Neural-network predictions (not first-principles results):

Calculations on C(111) (diamond structure) covered by Nb(110) with ML-r2SCAN+rVV10 with HSE06 band edges yield an electron barrier of 4.0 eV.

With ML-r2SCAN+rVV10 with HSE06 band edges, we obtain for Pb(111) on CaF2(111) (fluorite structure) an electron barrier of 3.6 eV.

Calculations on CuZn(110) on CeO2(110) (fluorite structure) with ML-r2SCAN+rVV10 with HSE06 band edges yield an electron barrier of 0.9 eV.

With ML-r2SCAN+rVV10 with HSE06 band edges, we obtain for TeO2(101) (paratellurite type) covered by Rh(001) an electron barrier of 2.0 eV.

Calculations on ZrO2(101) (tetragonal zirconia structure) covered by Fe(110) with ML-r2SCAN+rVV10 with HSE06 band edges yield an electron barrier of 1.6 eV.

Calculations on Os(0001) on LaAlO3(10−14) (rhombohedral perovskite structure) with ML-r2SCAN+rVV10 with HSE06 band edges yield an electron barrier of 1.9 eV.

Calculations on TiO2(100) (rutile structure) covered by Os(0001) with ML-r2SCAN+rVV10 with HSE06 band edges yield an electron barrier of 0.6 eV.

With ML-r2SCAN+rVV10 with HSE06 band edges, we obtain for Bi2O3(−101) (bismite type) covered by Ga(010) an electron barrier of 1.3 eV.

With ML-r2SCAN+rVV10 with HSE06 band edges, we obtain for Au(111) on LiGaO2(100) (β-NaFeO2 structure) an electron barrier of 2.4 eV.

Calculations on Ta2O5(111) (B-type pentoxide type) covered by Pb(001) with ML-r2SCAN+rVV10 with HSE06 band edges yield an electron barrier of 0.9 eV.

With ML-r2SCAN+rVV10 with HSE06 band edges, we obtain for Ni(001) on Al2SiO5(101) (andalusite structure) an electron barrier of 2.9 eV.

With ML-r2SCAN+rVV10 with HSE06 band edges, we obtain for ZnGa2O4(001) (spinel type) covered by Ag(001) an electron barrier of 1.0 eV.